At the ML-r2SCAN+rVV10 level, Ag(111) deposited on LiYF4(101) (remark: this method failed a lab check) shows a work of separation of 0.38 J/m².